crystal & method & remark & Schottky barrier to the conduction band [eV] \\
\hline
Gd5Si3 on a CdS(10-10) substrate & ML-r2SCAN with HSE06 band edges & this method failed a lab check; 4f levels left out & -0.1 \\
Yb3Ge5 on a 3C-SiC(110) substrate & ML-r2SCAN with HSE06 band edges & this method failed a lab check & 0.6 \\
ScB2 on a ZnO(000-1) substrate & ML-r2SCAN with HSE06 band edges & this method failed a lab check & -0.1 \\
NbGa3 on a Ge(100) substrate & ML-r2SCAN with HSE06 band edges & this method failed a lab check & 0.5 \\
YRh2 on a diamond(100) substrate & ML-r2SCAN with HSE06 band edges & this method failed a lab check & 4.1 \\
ScIr2 on an InGaP2(001) substrate & ML-r2SCAN with HSE06 band edges & this method failed a lab check & 0.6 \\
FeSn on AlN(0001) & ML-r2SCAN with HSE06 band edges & this method failed a lab check & 2.1 \\
IrO2 on H-terminated diamond(110) & ML-r2SCAN with HSE06 band edges & this method failed a lab check & 4.9 \\